Estimates, from a fitted model

# ML-estimated highest zone-centre phonon frequency [cm⁻¹]
LaAsN2O = 977
BaSb2Br12 = 253
Rb3GaN2 = 606
CsAlH4 = 1809
CaSn3C2N2O8 = 1771
Li2C1.96N0.04 = 1886
Tm6Ge3HC3 = 885
AgSe2 = 234
BTe = 1041
K7Sr2TlO7 = 423
NaGe2Au = 279
Hg0.92Cd0.08Te = 148
NiAs1.8P0.2O4 = 919
MnEu2O4 = 561
SeCrO5 (P21/c, no. 14) = 1001
KC0.5Ti0.5NO = 1959
Ca3Tb4Gd6S18 = 344
CaIr0.6Rh0.4O3 (Cmcm, no. 63) = 688
NaGaAg2F6 = 568
Ba0.8Sr1.2ScFeO5 = 721
CsNb2Se6 = 306
As3Na2 = 277
SrAuP2 = 347
Ca0.95Ba0.05CrO3 (Pnma, no. 62) = 726
Te4Ti3 = 258
C6SeCl4.9Br0.1 = 1442
LiCrSe2 = 311
Ce2Ge2N = 431
Cr2AsHO5 = 1786
Sr2Fe0.3Ni0.7Te0.91O6 = 751
CdSe0.55Te0.45 = 180
Nd4Cr3Bi3Te6Se9 = 226